# Neural-network predictions

Mn11Nb4O21 (space group P-3c1) was studied in ML-r2SCAN+U, where its Debye temperature equals 457 K.
rhombohedral CsIn3Cr2O8(OH)6 (space group R-3m, rhombohedral) was studied in ML-r²SCAN, where its r2SCAN gap without the coupling equals 2.96 eV.
triclinic Sr14Mn15PO40 (space group P1, triclinic) was studied in ML-r2SCAN+U, where its Young's modulus equals 188 GPa.
trigonal HgSeTe (space group P3m1, trigonal) was studied in ML-r2SCAN+rVV10, where its resistivity times mean free path along worst axis equals 29.4 ×10⁻¹⁶ Ω m².